# A fitted model's guesses for known or invented materials

* interface of β-Ga1.75In0.25O3 with β-In0.5Al1.5O3 grown on β-Al0.5In0.25Ga1.25O3(010): an ML model of a dielectric-dependent hybrid+SOC (remark: this method failed a lab check) conduction band discontinuity ΔE_c (positive if higher in β-Al1.5In0.5O3) 1.05 eV
* MgZn3Se4 [I-42m], 300 K: ML-r2SCAN k_L (no isotope scattering) 13.8 W m⁻¹ K⁻¹
* Li2TiCuTeO7 [P2_1/c]: ML-HSE06 estimated energy band gap 3.66 eV
* a-AlYO3/monolayer WSe2 stack: ML-r²SCAN with hybrid band edges (remark: a learned potential made the glass; this method failed a lab check) conduction-edge offset (AlYO3 minus WSe2) 2.27 eV
* amorphous SiO2/HfO2 with an oxide layer of 75% Ga and 25% Sm: ML-r2SCAN (remark: a learned potential made the glass; this method failed a lab check; the HfO2 is largely crystalline) ΔVt -0.084 V
* Sc7AlO12 [P-1], oxygen self-interstitial (O_i): ML-HSE06 (remark: further charges may be stable) (0/+1) donor level above the valence band 0.84 eV
* CuAu(101) on LaGaO3(100) (orthorhombic perovskite structure): ML-r²SCAN+rVV10 (remark: this method failed a lab check) work of separation 1.07 J m-2
* amorphous SiO2/HfO2 gate stack with 75% Ho–25% W oxide dipole layer: ML-r2SCAN (remark: a learned potential made the glass; this method failed a lab check; the HfO2 is largely crystalline) ΔVt -0.231 V
* YCuMnO4 [P2/m]: ML-r2SCAN effective mass of holes 2.95 mₑ
* Pb(001) coating on quartz-structured GeO2(0001): ML-r²SCAN+rVV10 (remark: this method failed a lab check) work of separation 0.29 J m-2
* Nb3Cr on amorphous Al2O3: ML-r2SCAN (remark: a learned potential made the glass) unrelaxed work of adhesion 2.76 J m-2
* film of HfPt3 on AlGaN2(000-1): ML-r2SCAN interface energy per unit area 1.97 J m-2
* amorphous S70Sr30 oxide: ML-r2SCAN (remark: a learned potential made the glass) per-atom formation energy -2.41 eV atom⁻¹
* Ba4GeO3 [P2_1/m]: ML-r2SCAN incompressibility 45.6 GPa
* Si2TeS3 [P2221], carriers: both: ML-HSE06 with spin-orbit coupling where it matters, averaged at 300 K direction-averaged hole mass from HSE06 1.12 mₑ
* hexagonal Ti2InN(0001) deposited on orthorhombic PbZrO3(100): ML-r²SCAN+rVV10 with HSE06 band edges (remark: this method failed a lab check) Schottky barrier Φ_n 1.75 eV